{"compound": "Rb3Y2(NH2)9", "space_group": "R-3c", "method": "ML-r²SCAN shifted to the HSE06 gap", "photon energy hν at the 1 per micron onset of direct absorption [eV]": 4.31}
{"compound": "Ho5Bi3", "space_group": "Pnma", "method": "ML-r²SCAN+rVV10", "second-order elastic constant C13 [GPa]": 37}
{"compound": "AgMg7Mo16S32", "space_group": "I-42m", "method": "ML-r²SCAN+U", "volume [Å3/atom]": 19.6}
{"compound": "Na2GeTe2Se", "space_group": "Imm2", "method": "ML-r²SCAN+rVV10", "ratio of bulk to shear moduli (K/G)": 3.05}
{"compound": "MgCdO3", "space_group": "P6_3/mmc", "method": "ML-DFT-HSE06", "clamped-ion polarisability [Å³ per formula unit]": 6.8}
{"compound": "Cd2(WO4)(OH)2", "space_group": "C2/c", "method": "ML-DFT-r2SCAN", "reflectance in the transparent region below the gap": 0.096}
{"compound": "Cs2AgAlI6", "space_group": "P-3m1", "method": "ML-r²SCAN+rVV10", "effective mass of holes in the a–b plane [m_0]": 0.91}
{"compound": "Cd3Si12H24C4N6O21", "space_group": "Pmn2_1", "method": "ML-r²SCAN+rVV10 and HSE06", "maximum shear piezoelectric coefficient d [pC/N]": 6.3}
{"compound": "Cs2SrSiSe4", "space_group": "I-4", "method": "ML-r²SCAN+rVV10 shifted to the HSE06 gap", "photon energy hν at the 10 per micron onset of direct absorption [eV]": 4.18}
{"compound": "Y2FeTiS6", "space_group": "P1", "method": "ML-r²SCAN+U", "log-log slope of magnetic moment versus volume": 0.11}
{"compound": "CaAl2O(BO3)2", "space_group": "R32", "method": "ML-DFT-r2SCAN", "estimated minimum vertical gap between the valence and conduction bands [eV]": 5.46}
{"compound": "AlZn4Pd16Ru3", "space_group": "P3m1", "method": "ML-DFT-r2SCAN", "volume [Å3/atom]": 14.4}
{"compound": "Hf6MnRu3Ti2O2", "space_group": "R-3m", "method": "ML-DFT-r2SCAN", "magnetisation μ0M [T]": 0.008}
{"compound": "Ag5ZnIn", "space_group": "P4/mmm", "method": "ML-DFT-r2SCAN", "mean imaginary part of the interband dielectric function from 800 to 2500 nm": 22.1}
{"compound": "Mo6Y7", "space_group": "R-3m", "method": "ML-DFT-r2SCAN", "Fermi-level spin polarization [%]": 0}
{"compound": "Na2PtF6", "space_group": "P-3m1", "method": "ML-DFT-r2SCAN", "me* (∥ ab) [m_0]": 5.1}